## melt-quenched amorphous Al26.5Si7.7B4.2O61.5
ML-r2SCAN meta-GGA results
remark: a learned potential made the glass
DC dielectric constant: 6.90

## α-MoB-structured MoB(112)–TiAl(101) interface
ML-r2SCAN+rVV10 results
remark: this method failed a lab check
ideal work of separation (W$_{sep}$): 4.13 J/m²